# Neural-network predictions (not calculations)

When RhIr₅(041) surface (Cmmm) is calculated with ML-r2SCAN, the surface energy is 2.97 J/m².
We ran ML-r2SCAN+rVV10 on 46.5GeO₂·16.3In₂O₃·30.2MgO·7WO₃ glass (remark: a learned potential made the glass) and found that its formation energy is -2.06 eV/atom.